Output of a DFT surrogate for known or invented materials:

Within ML-r2SCAN with hybrid band edges, a-La0.9Ta0.1O0.97N0.42 deposited on GaN (remark: a learned potential made the glass; this method failed a lab check) is found to have a conduction band offset (CBO, barrier for electrons) of 0.9 eV. cubic Ca6Al2NF (space group Fm-3m) was studied in ML-r²SCAN, where its ΔHf equals -1.0 eV per atom. Within ML-r2SCAN+rVV10, amorphous Hf43Pb30Sc27 oxide (remark: a learned potential made the glass) is found to have a material density of 7.8 g/cm^3. A (1 1 0)-oriented surface of cubic PbIr7 (space group P-43m) was studied in ML-r²SCAN, where its work function φ equals 4.7 eV. Within an ML model of the study of a defect (r2SCAN, against HSE06's band edges, with one trapped carrier's self-interaction removed), Ga_i in alumotantite (aluminum tantalate) (remark: further charges may be stable) is found to have a defect formation energy at mid-gap under the most favorable growth conditions of -0.9 eV. Within ML-r2SCAN+rVV10 with HSE06 band edges, the BiFeO3(11-20)/Gd3NbO7(010) heterojunction (remark: 4f levels left out) is found to have a valence-band edge of BiFeO3 above that of Gd3NbO7 of -0.3 eV. A (1 0 3)-oriented surface of tetragonal Ti8MnPd3In4 (space group P4/mmm) was studied in ML-r²SCAN, where its work function φ equals 4.2 eV. SiC(110) [F-43m] with a Co3O4(100) overlayer was studied in ML-r2SCAN+rVV10 (remark: this method failed a lab check), where its ideal work of separation equals 3.6 J m-2.